# Properties predicted by machine learning for real and hypothetical materials (not calculations)

We ran ML-r2SCAN on the amorphous ZrO2/largely disordered Mo3Ti interface, interfacial oxygen 7 nm⁻² (remark: a learned potential made the glass; this method failed a lab check) and found that its gate electrode EWF is 4.09 eV. We ran ML-r2SCAN on the amorphous Al2O3/crystalline MoTi interface, interfacial oxygen 7 nm⁻² (remark: a learned potential made the glass; this method failed a lab check) and found that its gate electrode EWF is 4.19 eV. We ran ML-r2SCAN on the amorphous Al2O3/crystalline La3Ir interface (remark: a learned potential made the glass; this method failed a lab check) and found that its gate electrode EWF is 3.30 eV. We ran ML-r2SCAN on CdLu on amorphous HfO2 (remark: a learned potential made the glass; this method failed a lab check) and found that its gate electrode EWF is 3.31 eV.